ML-r2SCAN on a learned potential's paths predicts that V_Re migration in ReSi₂Zr [#55] (path: the easiest) has a migration barrier Em of 3.28 eV. ML-r2SCAN+rVV10 gives a ClLa₅N₄(1 1 1) slab [#12] a work function φ of 2.08 eV. ML-HSE06 hybrid DFT predicts that Cs₃O₃Sc [#14] has a predicted band-gap energy of 4.06 eV. ML-r2SCAN meta-GGA predicts that La5Si3 on Cd2SeTe(110) has an interfacial energy of -1.71 J/m2. ML-r2SCAN with HSE06's shift gives glassy (ZrO₂)₀.₆₆(WO₃)₀.₃₄ (remark: a learned potential made the glass; this method failed a lab check) a predicted Tauc gap of 4.19 eV. ML-HSE06 hybrid DFT predicts that Ba₂CdNpO₆ [#14] has a predicted band-gap energy of 3.99 eV. ML-r2SCAN meta-GGA predicts that GaIr₄Ta₃ [#47] has a bulk modulus of 284 GPa. ML-DFT (PBEsol) gives HfMo₂N₇V₃ [#187] a resistivity ρ at 300 K of 35.5 μΩ cm. an ML model of a dielectric-dependent hybrid + spin-orbit coupling predicts that the La₀.₅Y₀.₅Sc₀.₇₅Lu₀.₂₅O₃/SrHfO₃ interface, (001) orientation, at the in-plane lattice constant of Ba₀.₅Pb₀.₅ZrO₃ (remark: this method failed a lab check) has a valence band offset Ev(La₀.₅Y₀.₅Sc₀.₇₅Lu₀.₂₅O₃) − Ev(SrHfO₃) of 0.67 eV. ML-HSE06 hybrid DFT predicts that Cs₂K₄P₂TeZn [#166] has a predicted band-gap energy of 1.82 eV. ML-r2SCAN meta-GGA predicts that a dilute solid solution of barium in W [#223] has a solution energy E_sol (elemental solute reference) of 7.35 eV. ML-r2SCAN meta-GGA predicts that Ge₅Ir₉Y₂Zn₂ [#35] has an enthalpy of formation of -0.55 eV per atom. ML-r2SCAN+rVV10 predicts that FrMg2Sn5Sb5 [P1] has an electron band mass of 0.266 mₑ. an ML model of the study of adsorption in HSE06 (starting from r2SCAN's structures) predicts that the (130) surface of Ni3AlN [Cmcm] has an energy of hydrogen adsorption with the Heyd–Scuseria–Ernzerhof (HSE06) functional of -0.70 eV. ML-r2SCAN meta-GGA gives Sr2Ni3N2 [Cmce] a shear modulus of 37.3 GPa. ML-r2SCAN+rVV10 with HSE06 band edges gives the tetragonal RbAlF₄(100)/rhombohedral GeSb₂Te₄(0001) heterointerface a valence band offset Ev(RbAlF₄) − Ev(GeSb₂Te₄) of -5.09 eV. ML-r2SCAN+rVV10 predicts that the (102) surface of ScZnAsO [P4/nmm] has a VBM depth below vacuum of 4.01 eV. an ML model of a learned potential predicts that glassy Si₀.₅₄₅Al₀.₄₀₅Y₀.₀₅O₁.₆₂N₀.₁ has a ρ_mass of 2.65 g/cm3. ML-r2SCAN+rVV10 with HSE06 band edges gives TiO2-terminated cubic perovskite-type BaTiO₃(001) covered by Sb(0001) an Ec − EF at the interface of 0.55 eV. ML-HSE06 hybrid DFT gives substitutional silicon on the aluminum site in Al₂Ba₂CaP₄ [#12] (remark: further charges may be stable) a (+/0) donor level above the valence band of 1.00 eV. ML-r2SCAN meta-GGA gives GeHfO₆Zn₂ [#61] a total (electronic + ionic) dielectric constant of 17.8. ML-r2SCAN+rVV10 predicts that orthorhombic NbB(001)/cubic TiC(100) (remark: this method failed a lab check) has an interface separation energy of 3.49 J/m2. ML-HSE06 hybrid DFT gives Mg2GaSbO6 [Fm-3m] an optical dielectric constant of 3.61. ML-r2SCAN+rVV10 gives orthorhombic Fe₃Al₂Si₄(010)/orthorhombic Zn₂SnO₄(001) [spinel (100)] (remark: this method failed a lab check) an interface separation energy of 2.80 J/m2.